Please note that all values here are machine-learned estimates of the indicated method's results, not actual calculations or measurements. Some random noise has been added.

With exchange and correlation described by ML-estimated r²SCAN, the interfacial work of separation for the Al$_3$Sc(111)/rock salt-structured ZrC(001) boundary decorated with 0.55 ML of Zr (remark: not checked against measurements) is 2.71 J m⁻².
For the relaxed work of separation (cost per unit area of detaching the film, with the impurity on the more favourable face) of W(110) deposited over B at 5.7 atoms per nm² on anti-CdI2-structured Ta$_2$C(01$\bar{1}$1) (remark: this method has passed no lab check, and failed one on pairs that react), ML-estimated r²SCAN+rVV10 yields about 5.3 J m⁻².
Estimated relaxed interfacial work of separation for Pt(111) on Al$_2$O$_3$(0001) (corundum type) with an amount of Cl equivalent to 0.62 ML trapped beneath the film (remark: this method failed a lab check: a work of adhesion's change between two substrates) (ML-estimated r²SCAN+rVV10): 0.68 J m⁻².
What does ML-estimated r²SCAN give for the relaxed adhesion energy (work per area to split the interface, minimized over which surface keeps the impurity) of the interface between Ru(0001) and β-YF3-structured YF$_3$(001) containing F at an areal density of 10.3 nm^-2 (remark: not checked against measurements)? 0.56 J m⁻².
The relaxed work of separation (cost per unit area of detaching the film, with the impurity on the more favourable face) that ML-estimated r²SCAN assigns to Ru-terminated caesium chloride-structured RuSi(111) covered first with C at a coverage of 0.83 ML and then with Na(110) (remark: not checked against measurements) is 1.4 J m⁻².
ML-estimated r²SCAN+rVV10 | the Ni(001)/HfO$_2$(001) (baddeleyite type) junction incorporating a sheet density of 5.7e14 Ti atoms per cm² (remark: this method failed a lab check: a work of adhesion's change between two substrates) | relaxed adhesion energy (work per area to split the interface, minimized over which surface keeps the impurity) | 2.2 J m⁻²
For the work of adhesion (energy per area to part the interface into relaxed surfaces, leaving the impurity where the energy is lower) of the Ir(111)/HfO$_2$(110) (polar orthorhombic hafnia type) junction incorporating H at an areal density of 2.7 nm^-2 (remark: not checked against measurements), ML-estimated r²SCAN yields about 1.0 J m⁻².
In the ML-estimated r²SCAN+rVV10 description of the Ru(0001)/rock salt-structured SrO(001) interface with 1.2e15 N atoms per square centimetre (remark: this method failed a lab check: a work of adhesion's change between two substrates), the relaxed work of adhesion is 0.72 J m⁻².
At the ML-estimated r²SCAN+rVV10 level, the relaxed work of separation (impurity left on the energetically preferred surface) for a film of CuPd(110) on SiO$_2$(111) (α-cristobalite type) with Si at an areal density of 1.9 nm^-2 at the interface (remark: this method failed a lab check: a work of adhesion's change between two substrates) is 0.69 J m⁻².
Q: What is the ML-estimated r²SCAN interfacial work of separation (both surfaces relaxed, impurity retained by the one that binds it more strongly) for Ga$_2$O$_3$(010) (β-gallia type) covered first with 0.88 ML of Cl and then with Au(001) (remark: not checked against measurements)? A: 0.19 J m⁻².
The ML-estimated r²SCAN+rVV10 prediction for the interfacial work of separation of Tl(0001) on CrB-structured NbB(111) with 1.38 ML of C trapped beneath the film (remark: this method has passed no lab check, and failed one on pairs that react) is about 0.88 J m⁻².
In the ML-estimated r²SCAN description of rock salt-structured BaO(001) coated with Na(110), with C at 0.90 monolayer coverage at the boundary (remark: not checked against measurements), the relaxed work of separation (impurity left on the energetically preferred surface) is 0.1 J m⁻².
According to ML-estimated r²SCAN, the relaxed interfacial work of separation for Ta(110) on rock salt-structured HfC(001) with H at a coverage of 0.86 ML between them (remark: not checked against measurements) equals 2.00 J m⁻².
With ML-estimated r²SCAN, the relaxed work of adhesion for the Cu(111)/zircon-structured HfSiO$_4$(101) stack with an amount of Cl equivalent to 0.44 ML between the layers (remark: not checked against measurements) is about 0.14 J m⁻².
